Wherever a method is named below, the value is a machine-learned estimate of what it would give, not a calculation or measurement. Some random noise has been added.

Based on ML-predicted r2SCAN, the interfacial work of separation (both surfaces relaxed, impurity retained by the one that binds it more strongly) for PdCoO2(01-12) (delafossite structure) covered first with C at 9.4 atoms per nm² and then with Ni(001) (remark: not checked against measurements) is estimated at 1.0 J/m2.
Next is the Au-on-N substitution with interstitial Nb as its nearest neighbour in orthorhombic Si2N2O, where ML-predicted HSE06 puts the association energy (energy released on pairing, with all species neutral) at 2.3 eV.
The ML-predicted HSE06 data give the defect-pair binding energy (all species neutral, positive for attraction) for the 1NN complex of substitutional B on the Ge site with a single Ag atom replacing Ge in SiGe, ordered as zinc blende (the real alloy is random) as about 0.1 eV.
At the ML-predicted HSE06 level, the neutral-state binding energy for the Sb-on-Ge substitution immediately neighbouring one Ni atom in an interstitial position in Ge is 0.7 eV.
Q: What is the ML-predicted r2SCAN relaxed work of adhesion for Cu(001) on Al-ended V2AlC(0001) (211 MAX structure) with P impurities at 8.0e14 cm⁻² between them (remark: not checked against measurements)? A: 1.7 J/m².
Turning to the nearest-neighbour pair of Pd occupying one Ge site and one Pd atom in place of a host Ge atom in Ge (Fd-3m), the ML-predicted HSE06 neutral binding energy (referenced to the two isolated neutral defects, positive if pairing is favoured) amounts to 0.4 eV.
The table lists the ML-predicted r2SCAN dopant segregation energy (positive if the dopant prefers the semiconductor interior to every interface site) for a substitutional S atom at the boundary between Si(110) and a film of ZrW2 (relaxed from COD 1540828) (remark: an idealized interface) as -2.8 eV.
The pairwise binding energy obtained with ML-predicted HSE06 for the nearest-neighbour pair of substitutional Mg on the In site and the Ni_i defect in InP (F-43m) (remark: all defects neutral) is 1.6 eV.
The ML-predicted r2SCAN+rVV10 number for the relaxed work of separation of a film of Nb(110) on TiN(110) (rock salt structure) with N impurities at 9.1e14 cm⁻² at the interface (remark: this method has passed no lab check, and failed one on pairs that react) is 1.99 J/m2.
Estimated relaxed separation energy per unit area for Zn(0001) in contact with β-gallia-type Ga2O3(100) across an interface containing 10.4 O atoms per square nanometre (remark: not checked against measurements) (ML-predicted r2SCAN): 0.8 J/m².
Our ML-predicted r2SCAN estimate of the solute segregation energy (energy with the dopant at its preferred interface site less that with it in the semiconductor) for one O atom in an interstitial position at the Si(111) face beneath a layer of YGa6 (relaxed from COD 1523759) (remark: an idealized interface) is -0.7 eV.
Next is Ir(111) on ruthenium diboride-type OsB2(210) with O at 10.0 atoms per nm² where the two meet (remark: not checked against measurements), where ML-predicted r2SCAN puts the interfacial work of separation at about 0.77 J/m².
